- Ti8OsNO8 (space group I4/m): ML-HSE06 hybrid DFT estimated band-gap energy 0.00 eV
- monoclinic CsZr2TeRhS4 (space group No. 11): ML-HSE06 hybrid DFT estimated band-gap energy 0.20 eV
- K3As2P2H5O14 (space group C2/c): ML-HSE06 hybrid DFT estimated band-gap energy 6.33 eV
- trigonal Li2CoO2 (space group No. 164): ML-HSE06 hybrid DFT estimated band-gap energy 4.35 eV
- NpZrSe4 (space group C2/m): ML-HSE06 hybrid DFT estimated band-gap energy 1.32 eV
- monoclinic ordered W0.5Mo0.5O3 (space group No. 14): ML-HSE06 hybrid DFT estimated band-gap energy 2.63 eV
- orthorhombic Al2Sn2Se5 (space group No. 62): ML-HSEsol estimated band-gap energy 1.77 eV
- orthorhombic GdGaN2 (space group No. 19): ML-HSE06 hybrid DFT estimated band-gap energy 3.29 eV